Estimates, from a fitted model

# ML-estimated thermal conductivity [W/(m K)]; ML-estimated highest phonon frequency [cm-1]; ML-estimated Young's modulus [gigapascals]
Cd0.91Be0.09Te 2.0 340 40.3
TbCd2Sb2 1.9 155 63
Sc2SbSe (#62) 14 248 113
NiBiMg (#129) 40 239 91
Mg4P6Se17Sn2 1.6 484 38.4
Ca3AlSb3 1.5 304 60
Nb0.85Ta0.15Se2 (#194) 3.9 306 68
YTiSb 8 231 105
Cd0.14Zn0.86Te 3.8 191 57
Sb2SO6 2.3 1120 39.2
MnTiNd2O6 2.4 699 187
TaCsSO6 1.8 1269 76
CoPrSeO 2.4 463 98
Nd2Ge2O7 2.2 843 148
GaCa3Sb3 1.5 241 59
Tl4Nb2Te11 (#2) 0.69 244 26.6
Sc2CsCF3 2.3 673 109
Ba2Sb 1.4 123 40.4
CuNdSeO 2.2 447 93
LaTb3Hg3As6Au3 2.2 211 91
KTeAg (#62) 0.8 147 33.7
Fe3Si2Te6 1.9 471 43.0
La2O2CCs2 1.0 634 47.0
ZnBe2Sb2 6.1 431 85